Approximate values from a learned model

| compound | theory | remark | Young's modulus [GPa] |
|---|---|---|---|
| amorphous Mo37Zr34Ti29 oxide | ML-r2SCAN+rVV10 | a learned potential made the glass | 84 |
| amorphous Ge18Sn3Te79 | ML-r2SCAN+rVV10 | a learned potential made the glass | 20.1 |
| amorphous As10Si5Te74S11 | ML-r2SCAN+rVV10 | a learned potential made the glass | 18.3 |
| amorphous Bi52Nb48 oxide | ML-r2SCAN+rVV10 | a learned potential made the glass | 57 |
| Fe45Mg20Nb14B21 metallic glass | ML-r2SCAN meta-GGA | a learned potential made the glass; the modulus is about 15% above a fully relaxed glass's | 119 |
| a-As11Te48Se41 | ML-r2SCAN+rVV10 | a learned potential made the glass | 16.8 |
| a-Ag14Ge56As30 | ML-r2SCAN+rVV10 | a learned potential made the glass | 58 |
| amorphous Co76B18Nb6 | ML-r2SCAN meta-GGA | a learned potential made the glass; the modulus is about 15% above a fully relaxed glass's | 177 |
| Ta52Al19B29 metallic glass | ML-r2SCAN meta-GGA | a learned potential made the glass; the modulus is about 15% above a fully relaxed glass's | 216 |
| Mg57Ni26P17 metallic glass | ML-r2SCAN meta-GGA | a learned potential made the glass; the modulus is about 15% above a fully relaxed glass's | 70 |
| a-(HfO2)0.494(Al2O3)0.205(TeO2)0.301 | ML-r2SCAN+rVV10 | a learned potential made the glass | 108 |
| amorphous Si78La22 oxynitride with 53% N | ML-r2SCAN+rVV10 | a learned potential made the glass | 129 |
| amorphous Si80Sr20 oxynitride with 50% N | ML-r2SCAN+rVV10 | a learned potential made the glass | 118 |
| a-(Al2O3)0.242(ZnO)0.385(SiO2)0.373 | ML-r2SCAN+rVV10 | a learned potential made the glass | 97 |
| amorphous N49Fe51 at 2.236 g/cm³ | ML-r2SCAN+rVV10 | a learned potential made the glass | 147 |
| a-(TeO2)0.93(Nb2O5)0.07 | ML-r2SCAN+rVV10 | a learned potential made the glass | 49.4 |
| amorphous Hf45Zr23Al21Si11 oxide | ML-r2SCAN+rVV10 | a learned potential made the glass | 137 |
| a-(ZrO2)0.78(SiO2)0.13(TiO2)0.09 | ML-r2SCAN+rVV10 | a learned potential made the glass | 128 |
| Co56Ca33Fe7P4 metallic glass | ML-r2SCAN meta-GGA | a learned potential made the glass; the modulus is about 15% above a fully relaxed glass's | 54 |
| a-(ZnO)0.43(SnO2)0.28(WO3)0.19(SiO2)0.1 | ML-r2SCAN+rVV10 | a learned potential made the glass | 85 |
| a-Si35C65 (at.%, 1.698 g/cc) | ML-r2SCAN+rVV10 | a learned potential made the glass | 98 |
| amorphous La61Zr35Co4 oxide | ML-r2SCAN+rVV10 | a learned potential made the glass | 95 |
| Fe65Co16Ti11C8 metallic glass | ML-r2SCAN meta-GGA | a learned potential made the glass; the modulus is about 15% above a fully relaxed glass's | 147 |
| amorphous Al54Te46 oxide | ML-r2SCAN+rVV10 | a learned potential made the glass | 74 |